Surrogate-model predictions

ML-predicted r²SCAN+rVV10 predicts that K(110) on Ni2B(101) (CuAl2 structure) (remark: this method has passed no lab check, and failed one on pairs that react) has a work of separation (WoS) of 1.35 J m-2.
ML-predicted r²SCAN+rVV10 predicts that P42/mnm TaO2(100) on C2/m Ca3V2O8(11-2) (remark: this method failed a lab check: work of separation) has a work of interfacial separation of 1.16 J m-2.
ML-predicted r²SCAN+rVV10 predicts that F-43m InAs(110) on I4/mmm Bi2O2Se(103) has a work of interfacial separation of 0.72 J m-2.
ML-predicted r²SCAN+rVV10 gives a film of Nb(100) (Im-3m) on Pd3B(001) (Pnma) a work of interfacial separation of 4.07 J m-2.
ML-predicted r²SCAN+rVV10 gives a film of RuAl(100) (Pm-3m) on TiAl3(001) (I4/mmm) a work of interfacial separation of 5.61 J m-2.
ML-predicted r²SCAN+rVV10 gives I4/m Nb5Se4(110) on P21/m NbSe3(001) a work of interfacial separation of 0.7 J m-2.
ML-predicted r²SCAN+rVV10 predicts that a film of In(001) (I4/mmm) on Ag2BaSnSe4(001) (I222) (remark: this method failed a lab check: work of separation) has a work of interfacial separation of 0.48 J m-2.
ML-predicted r²SCAN+rVV10 gives a film of CaNb2O6(100) (Pbcn) on CaSnO3(001) (Pnma) a work of interfacial separation of 1.21 J m-2.
ML-predicted r²SCAN+rVV10 predicts that Pt(111) on LiGaO2(010) (β-NaFeO2 structure) (remark: this method failed a lab check: a work of adhesion's change between two substrates) has a work of separation (WoS) of 1.38 J m-2.
ML-predicted r²SCAN+rVV10 gives a film of Ca3WO6(10-1) (P21/c) on ZnCr2O4(110) (Fd-3m) a work of interfacial separation of 2.62 J m-2.
ML-predicted r²SCAN+rVV10 gives a film of In(101) (I4/mmm) on LuIr2(111) (Fd-3m) a work of interfacial separation of 2.68 J m-2.
ML-predicted r²SCAN+rVV10 predicts that a film of VTc(100) (Pm-3m) on HoS(100) (Fm-3m) has a work of interfacial separation of 2.6 J m-2.
ML-predicted r²SCAN+rVV10 gives R-3m PtTe(0001) on Im-3m Na(111) a work of interfacial separation of 0.94 J m-2.
ML-predicted r²SCAN+rVV10 predicts that a film of MgS(100) (Fm-3m) on As2Te3(001) (C2/m) has a work of interfacial separation of 0.29 J m-2.
ML-predicted r²SCAN+rVV10 predicts that a film of RuAl(110) (Pm-3m) on SrMg2N2(10-11) (P-3m1) (remark: this method failed a lab check: work of separation) has a work of interfacial separation of 1.36 J m-2.
ML-predicted r²SCAN+rVV10 gives a film of TiW(100) (Fd-3m) [bcc (100)] on BaMoO3(100) (Pm-3m) a work of interfacial separation of 3.6 J m-2.